Estimates, from a fitted model

For each compound: ML-estimated modulus of compression [GPa]; ML-estimated enthalpy of formation [eV/atom]; ML-estimated Young's modulus [GPa]; ML-estimated volume per atom [Å³]; ML-estimated melting point T_m [kelvins]
Cr₀.₁₅Cu₁.₈S₀.₈₅ | 92 -0.27 82 14.83 1223
Hf₃Mn₈Nb | 153 -0.22 213 14.44 1850
FeO₆Y₃ | 154 -3.38 175 13.30 2204
Pr₂Au₅Br₂₁ | 13.0 -0.74 14.9 32.9 503
Dy₂WO₆ | 158 -3.27 184 12.65 2269
CeB₇Pd₂ | 186 -0.50 279 10.31 2112
Mn(CN)₂ | 40.5 0.06 37.8 15.71 771
LaFeAsO0.6F0.4 | 85 -2.05 109 18.00 1711
TlICl2 | 13.8 -0.68 15.5 32.9 428
Al2HfS5 | 64 -1.53 90 19.86 1505
Ir₂C | 325 0.10 326 11.92 1980
MnC₄N₄Cl₂ | 18.0 0.00 18.3 19.04 533
Ni₀.₉₄S₀.₀₆ | 188 -0.04 207 11.05 1581
CeInSe₂O₀.₂₄S₀.₇₆ | 59 -1.61 64 24.9 1392
Br₁₀Na₂SiSrZn | 15.9 -1.55 17.1 31.4 620
YbAlS₃ | 60 -1.79 76 21.2 1528
C0.8N0.2 | 56 0.20 117 10.00 1163
Rb(FeSb₃)₄ | 83 -0.13 115 23.3 1080
Ir₂WO₅ | 249 -1.23 204 11.45 1644
AgScTe₂ | 46.8 -0.92 54 26.8 1322
AlH₁₀N₂Cl₅O | 14.2 -0.97 18.7 13.19 435
Pr₂Sn₂S₇ (Fd-3m) | 74 -1.41 85 22.6 1412
Os0.2Ru0.8B2 | 299 -0.29 380 8.99 1966
YFe4Sb12 | 92 -0.21 137 22.1 1187